## Rh(001) on Ca-ended CaZrO3(010) (orthorhombic perovskite structure)
ML-r2SCAN+rVV10 with HSE06 band edges results
n-type barrier height: 2.33 eV

## lithium niobate-structured LiTaO₃(101̄0)/Ag(001) interface
ML-r2SCAN+rVV10 with HSE06 band edges results
n-type barrier height: 1.36 eV

## wurtzite-structured ZnO(101̄0)/V(110) interface
ML-r2SCAN+rVV10 with HSE06 band edges results
n-type barrier height: -0.29 eV

## orthorhombic perovskite-structured LaScO₃(100)/Al(001) interface
ML-r2SCAN+rVV10 with HSE06 band edges results
n-type barrier height: 1.67 eV

## wolframite-structured ZnWO₄(010)/Rh(001) interface
ML-r2SCAN+rVV10 with HSE06 band edges results
n-type barrier height: 0.82 eV

## orthorhombic perovskite-structured CaZrO₃(001)/Co(0001) interface
ML-r2SCAN+rVV10 with HSE06 band edges results
n-type barrier height: 1.76 eV

## wurtzite-structured AlN(112̄0)/Ta(110) interface
ML-r2SCAN+rVV10 with HSE06 band edges results
n-type barrier height: 2.52 eV

## CuAu(101) on HfSiO4(100) (zircon structure)
ML-r2SCAN+rVV10 with HSE06 band edges results
n-type barrier height: 2.86 eV

## Cu(111) on NaF(001) (rock salt structure)
ML-r2SCAN+rVV10 with HSE06 band edges results
n-type barrier height: 4.31 eV

## GeO₂(100) (rutile type)/RuAl(110) interface
ML-r2SCAN+rVV10 with HSE06 band edges results
n-type barrier height: 0.20 eV

## TiO₂(110) (brookite type)/Pt(001) interface
ML-r2SCAN+rVV10 with HSE06 band edges results
n-type barrier height: 0.80 eV

## lithiophosphate-structured Li₃PO₄(110)/Sn(100) interface
ML-r2SCAN+rVV10 with HSE06 band edges results
n-type barrier height: 4.87 eV

## andalusite-structured Al₂SiO₅(101)/TiN(001) interface
ML-r2SCAN+rVV10 with HSE06 band edges results
n-type barrier height: 1.80 eV

## Ga₂O₃(100) (β-gallia type)/Ta(110) interface
ML-r2SCAN+rVV10 with HSE06 band edges results
n-type barrier height: 0.18 eV

## trigonal boria-structured B₂O₃(011̄1)/AgMg(110) interface
ML-r2SCAN+rVV10 with HSE06 band edges results
n-type barrier height: 2.38 eV

## β-YF3-structured YF₃(111)/La(111) interface
ML-r2SCAN+rVV10 with HSE06 band edges results
n-type barrier height: 2.67 eV

## Ca-terminated orthorhombic perovskite-structured CaZrO₃(010)/Au(001) interface
ML-r2SCAN+rVV10 with HSE06 band edges results
n-type barrier height: 2.83 eV

## orthorhombic perovskite-structured LaInO₃(001)/Pb(001) interface
ML-r2SCAN+rVV10 with HSE06 band edges results
n-type barrier height: 1.46 eV

## rock salt-structured SrO(001)/Pd(001) interface
ML-r2SCAN+rVV10 with HSE06 band edges results
n-type barrier height: 2.67 eV

## RuAl(110) on Y2SiO5(001) (X2 oxyorthosilicate structure)
ML-r2SCAN+rVV10 with HSE06 band edges results
n-type barrier height: 3.19 eV

## fluorite-structured CdF₂(111)/CoAl(110) interface
ML-r2SCAN+rVV10 with HSE06 band edges results
n-type barrier height: 0.22 eV

## shcherbinaite-structured V₂O₅(001)/Au(001) interface
ML-r2SCAN+rVV10 with HSE06 band edges results
n-type barrier height: 0.55 eV

## zircon-structured YVO₄(100)/CuAu(101) interface
ML-r2SCAN+rVV10 with HSE06 band edges results
n-type barrier height: 0.49 eV

## Ga(010) on ScN(001) (rock salt structure)
ML-r2SCAN+rVV10 with HSE06 band edges results
n-type barrier height: -0.23 eV

## TiO2-terminated cubic perovskite-structured SrTiO₃(001)/Ir(111) interface
ML-r2SCAN+rVV10 with HSE06 band edges results
n-type barrier height: 0.64 eV

## rutile-structured SnO₂(101)/In(101) interface
ML-r2SCAN+rVV10 with HSE06 band edges results
n-type barrier height: -0.29 eV

## Si₃N₄(101̄0) (α-silicon nitride type)/Ga(010) interface
ML-r2SCAN+rVV10 with HSE06 band edges results
n-type barrier height: 3.75 eV

## antifluorite-structured Li₂O(110)/Pt₃Sn(111) interface
ML-r2SCAN+rVV10 with HSE06 band edges results
n-type barrier height: 4.00 eV

## orthorhombic perovskite-structured LaGaO₃(120)/CuZn(110) interface
ML-r2SCAN+rVV10 with HSE06 band edges results
n-type barrier height: 2.37 eV

## rutile-structured MgF₂(101)/CuZn(110) interface
ML-r2SCAN+rVV10 with HSE06 band edges results
n-type barrier height: 3.25 eV

## Re(0001) on ZnF2(110) (rutile structure)
ML-r2SCAN+rVV10 with HSE06 band edges results
n-type barrier height: 1.77 eV

## scheelite-structured BaWO₄(001)/Ir(111) interface
ML-r2SCAN+rVV10 with HSE06 band edges results
n-type barrier height: 2.54 eV